Values estimated by a neural network for possibly hypothetical materials (not calculations):

| Crystal | Symmetry | System | Functional | Surface energy [J/m²] |
|---|---|---|---|---|
| Co2CrGe | P4/mmm | (101) surface | ML-r²SCAN | 2.19 |